Surrogate-model predictions (not simulated directly).

When AlCd₂F₁₂Ga (space group Cm, monoclinic) is calculated with ML-r²SCAN, the net magnetic moment is 0.002 μB/atom. When AuMnNi₂ (space group I4/mmm, tetragonal) is calculated with ML-PBEsol, the net magnetic moment is 0.979 μB/atom. When F₁₁SrTa₂ (space group Ibam, orthorhombic) is calculated with ML-r²SCAN, the net magnetic moment is 0.065 μB/atom. We ran ML-r2SCAN+rVV10 on Pt3Cu2Y2O5S2 (space group I4/mmm) and found that its net magnetic moment is 0.000 μB/atom.